Within ML-DFT-r2SCAN, Ba7Nb3O15 [P1] is found to have an optical dielectric constant of 4.16.